Machine-learning estimates, not calculations

formula & functional & interfacial work of separation [J m-2] \\
\hline
K$_3$Sb(10$\bar{1}$0) (P6$_3$/mmc) on a MgCl$_2$(0001) (P$\bar{3}$m1) substrate & estimated r²SCAN+rVV10 & 0.17 \\
R-3m RbHoS2(0001) on Pnma SnSe(100) & estimated r²SCAN+rVV10 & 0.21 \\
SrCaGe(001) (Pnma) on a Sr$_2$Si(010) (Pnma) substrate & estimated r²SCAN+rVV10 & 1.03 \\
LiTl(111) (Pm$\bar{3}$m) on a V$_6$C$_5$(0001) (P3$_1$12) substrate & estimated r²SCAN+rVV10 & 2.47 \\
P-421m AgYTe2(100) on R-3m CuInO2(11-20) & estimated r²SCAN+rVV10 & 1.06 \\
MnBi(10$\bar{1}$0) (P6$_3$/mmc) on a Cu$_3$Au(110) (Pm$\bar{3}$m) substrate & estimated r²SCAN+rVV10 & 1.65 \\
ScN(100) (Fm$\bar{3}$m) on an InGaSb$_2$(100) (P$\bar{4}$m2) [zincblende (110)] substrate & estimated r²SCAN+rVV10 & 0.52 \\
Ru(10$\bar{1}$0) (P6$_3$/mmc) on a ScB$_2$(0001) (P6/mmm) substrate & estimated r²SCAN+rVV10 & 5.83 \\